ML estimates for real and hypothetical materials (not calculations)

[ML-r2SCAN+rVV10] (110) BiSc3Te6 surface (C2/m, #12): surface energy = 0.47 J/m^2